amorphous Ge74In17Zn9 oxide; ML-r2SCAN+rVV10 (remark: a learned potential made the glass); ΔE_f: -1.71 eV/atom
Mg5Pd4Sb4 [P-43m, cubic]; ML-DFT-r2SCAN; bulk modulus: 85 GPa
amorphous Ni–Y–Nb (67 at.% Ni, 22 at.% Y and 11 at.% Nb); ML-DFT-r2SCAN (remark: a learned potential made the glass); ρ: 7.55 g/cc
CoSi2(111)/single-layer WSe2 junction; ML-r2SCAN+rVV10; ideal work of separation (unrelaxed): 0.38 J m-2